formula	space group	theory	hole effective mass along the c axis [m0]
NpSrRbSe4	I4mm	ML-r²SCAN+rVV10	4.4
TlPb2InBr6	R3	ML-r²SCAN+rVV10	2.02
Ga2Zn2O5	P21	ML-DFT (r2SCAN)	3.9
PuY2O6	Immm	ML-DFT (r2SCAN)	2.71
TcNaKH9	Pnma	ML-DFT (r2SCAN)	8.5
GaLi3K2O4	Ibam	ML-DFT (r2SCAN)	3.7
K2Co2I3Cl3	P-1	ML-r²SCAN+U+rVV10	2.75
MnTl2GeF6	R-3	ML-r²SCAN+U+rVV10	2.79
SiTeSe	Cc	ML-r²SCAN+rVV10	1.15
UGaCuSe3	Cmcm	ML-r²SCAN+rVV10	2.68
HfRb4Te4	P42/nmc	ML-r²SCAN+rVV10	4.0
Os2Ag3Cr5Sr4S6O36	C2/m	ML-DFT (r2SCAN)	9.2
ZrSrCl6	P-31c	ML-r²SCAN+rVV10	2.06
Nb9Er4Sb3S4O29	Pnma	ML-DFT (r2SCAN)	10.3
In2PuO6	Immm	ML-DFT (r2SCAN)	2.64
Th2LaLiN4	Cmcm	ML-DFT (r2SCAN)	1.48
C6H5BrN2O2	Pna21	ML-r²SCAN+rVV10	4.1
CsDyCdTe3	Cmcm	ML-r²SCAN+rVV10	1.32
Nb5YCs2O15	Cmmm	ML-DFT (r2SCAN)	2.24
Bi2LiAuS5	Cmc21	ML-DFT (r2SCAN)	1.04
AlMnSm3Te7	P63	ML-DFT (r2SCAN)	1.17
SnAgY3Se7	P63	ML-DFT (r2SCAN)	1.75
TlUH2Cl8	P-1	ML-r²SCAN+rVV10	24.1
NbGaZnO6	P42nm	ML-DFT (r2SCAN)	2.35
Zr2YLiN4	Cmcm	ML-DFT (r2SCAN)	0.47
VMg2LaN4	Pmn21	ML-DFT (r2SCAN)	2.47
Bi2Ba3	P-3m1	ML-r²SCAN+rVV10	0.127
PbAg2GeCl6	R3	ML-r²SCAN+rVV10	2.46
Li4Rb2BiAs	P-6m2	ML-r²SCAN+rVV10	11.6
Al2Ba6Te3O18	I-42m	ML-DFT (r2SCAN)	7.5
In4TeWO12	P321	ML-DFT (r2SCAN)	6.9
Ra5P3O12Br	P63/m	ML-DFT (r2SCAN)	4.0